- Pb₃Sn (P4/mmm): ML-r²SCAN+rVV10 plasma energy 8.42 eV
- melt-quenched amorphous As₁₀P₂₄S₃₅Te₃₁: ML-r²SCAN+rVV10 (remark: a learned potential made the glass) mass density (ρ) 3.80 g/cm3
- amorphous Nb0.8Y0.2O2.3 on GaN: ML-r²SCAN with hybrid band edges (remark: a learned potential made the glass; this method failed a lab check) electron tunneling barrier 0.94 eV
- Hf2Te3S3 (Pm): ML-r²SCAN+rVV10 predicted band gap Eg 0.00 eV
- Sr2YSbO6 (R-3), (13-41) surface: ML-r2SCAN surface energy γ 1.40 J/m2
- LaPO (P2₁/m), neutral missing O atom, O-rich: ML-r2SCAN energy of formation 5.97 eV
- Ta₂Nb₂Pd₁₁Pt (Pmmm): ML-r2SCAN (remark: without LO-TO splitting) highest Γ-point phonon frequency 227 cm-1
- K3ICl2 (P-3m1): ML-r2SCAN formation energy -2.06 eV atom⁻¹
- melt-quenched amorphous Al₀.₇₆P₀.₂W₀.₀₄O₁.₇₆: ML-r²SCAN with HSE06's shift (remark: a learned potential made the glass; this method failed a lab check) predicted Tauc gap energy ET 5.04 eV
- cubic SrF₂ (110) grown on cubic GaP (110): ML-r²SCAN+rVV10 (remark: this method failed a lab check) work of separation 0.80 J/m2
- P63/mmc Ti2AlN(0001) on P-3m1 SrZn2P2(0001): ML-r²SCAN+rVV10 with HSE06 band edges (remark: this method failed a lab check) electron injection barrier 0.41 eV
- melt-quenched amorphous Ta₀.₃₇Si₀.₃₇La₀.₂₆OxNy (N/(N+O) = 0.18): ML-r2SCAN (remark: a learned potential made the glass) energy of formation -2.79 eV atom⁻¹
- LuY₁₅Mo₁₆O₄₈ (Cm): ML-r²SCAN+U+rVV10 formation energy -2.97 eV atom⁻¹
- Zr₆Cr₃Re(10-2) slab (P2₁/m): an ML model of the study of adsorption in HSE06 (starting from r²SCAN's structures) ΔE_O* (HSE06) -3.07 eV
- a-Fe₃Ge₁₂W₈₅: ML-r2SCAN (remark: a learned potential made the glass) mass density (ρ) 16.65 g/cm3
- a-Al₂₀Co₁₃Mo₁₄Zr₅₃: ML-r2SCAN (remark: a learned potential made the glass) formation energy E_f -0.10 eV atom⁻¹
- ZrZn/diamond (111): ML-r²SCAN with HSE06 band edges (remark: this method failed a lab check) electron injection barrier 4.10 eV
- Pm-3m Ba3SnO(111) on P-3m1 TiSe2(0001): ML-r²SCAN+rVV10 (remark: this method failed a lab check) work of separation 1.63 J/m2
- K₀.₅Ag₀.₅TaO₃/Sr₀.₅Pb₀.₅ZrO₃ heterostructure, pseudomorphic on LaScO₃(001): an ML model of a dielectric-dependent hybrid+SOC (remark: this method failed a lab check) valence band discontinuity ΔEv (positive if higher in the first layer) -0.75 eV
- melt-quenched amorphous Si₀.₈₉Ta₀.₁₁OxNy (N/(N+O) = 0.06): ML-HSE06 (remark: a learned potential made the glass) predicted Eg including tail states 4.41 eV
- Pd (001) in contact with antifluorite-type Li₂O (110): ML-r²SCAN+rVV10 (remark: this method failed a lab check) work of separation 1.34 J/m2
- NaGaSb₂ (P4₂/mnm): ML-HSE06 optical dielectric constant 13.6
- film of fcc Cu (100) on palmierite-type Ba₃V₂O₈ (0001): ML-r²SCAN+rVV10 with HSE06 band edges (remark: this method failed a lab check) electron injection barrier 2.01 eV
- amorphous Ge34Se37Lu29: ML-r²SCAN+rVV10 (remark: a learned potential made the glass) formation energy E_f -0.94 eV atom⁻¹
- SrZrV₂O₈ (I-4m2), missing Sr atom, in the growth that favours it most: ML-r²SCAN with HSE06 band edges (remark: further charges may be stable) defect formation energy with EF halfway between the VBM and CBM 2.93 eV
- monolayer arsenene on PtTe: ML-r²SCAN+rVV10 with HSE06 band edges (remark: this method failed a lab check) electron injection barrier 1.10 eV
- Sr₂Y₂Se₅ (P-3m1): ML-G0W0 with spin-orbit coupling predicted band gap Eg 3.15 eV
- Cd2HgSe2S (Pmm2): an ML model of a calculation of effective masses (r²SCAN on HSE06's structure, without spin-orbit coupling) mean hole effective mass mh* 0.63 m_e
- La₃SbWO₁₁ (P6₃/m): ML-r2SCAN average LTC at room temperature excluding isotope scattering, from r2SCAN Boltzmann transport calculations 3.19 W m-1 K-1
- melt-quenched amorphous Ga₅₇S₂₁Se₁₁Si₁₁: ML-r²SCAN+D3 (remark: a learned potential made the glass) predicted Eg (without band tails) 1.75 eV
- TiZn₂(10-11) slab (P-3): ML-r2SCAN surface energy γ 1.64 J/m2
- AgGaTe2 (Pnma): ML-r²SCAN+rVV10 hole effective mass mh* 0.49 m_e